Rough figures, taken from calculations and perturbed at random

approximate HSE06 run on 4H-SiC, C on the Si site paired with Si on the C site finished: complex binding energy with E_F at the valence band's top = 2.54 eV
approximate HSE06 run on silicon, Zn_Si substitution beside gallium on the silicon site finished: thermodynamic 0/-1 level above the valence band = 0.48 eV
approximate HSE06 run on CuAu-I ordered InGaAs2 (space group P-4m2), one Sn atom in place of a host In atom directly beside the C_As substitutional defect, an ordered alloy finished: binding energy in the neutral charge state = 0.78 eV
approximate HSE06 run on monoclinic ZrO2 (space group P21/c), Ta on Zr's site next to Y on Zr's site finished: (0/-1) level measured from the valence band maximum = 4.38 eV
approximate HSE06 run on Hf0.5Zr0.5O2 in hafnia's polar orthorhombic form, with Hf and Zr in alternate (001) planes, complex of a La_Zr substitution and a W_Hf substitution finished: pair binding energy at total charge -2 = -0.06 eV
approximate HSE06 run on fluorite CaF2, O at a F site finished: transition level above valence band (0/-1) = 4.61 eV
approximate r2SCAN run on AlN, +1 state of interstitial K, wurtzite (remark: r2SCAN's barrier changed by +0.34 eV from the smaller supercell to the larger, so it may not be converged in the cell's size) finished: migration barrier (within the (0 0 1) plane) = 0.92 eV
approximate HSE06 run on monoclinic HfO2, V_Hf vacancy beside W on the Hf site (remark: the host may rearrange around W_Hf–v_Hf(0); W_Hf–v_Hf can rearrange into a lower defect; the host may rearrange around v_Hf(0)) finished: binding energy with pair and constituents neutral = 3.41 eV